# Neural-network predictions for known or invented materials

BeSb2H4F16 in P-1, No. 2 / ML-r2SCAN+rVV10 / widest phonon gap: 1728 cm-1
TaCoMg3N4 in P21/c, No. 14 / ML-r2SCAN meta-GGA / size of the spin polarisation at Fermi level: 32.9 %
AuIr4Ta in F-43m, No. 216 / ML-r2SCAN meta-GGA / daylight through a 10 nm film: 11.3 %
AuIrLa2C in P4/mmm, No. 123 / ML-r2SCAN meta-GGA / reflectance (550 nm): 50.2 %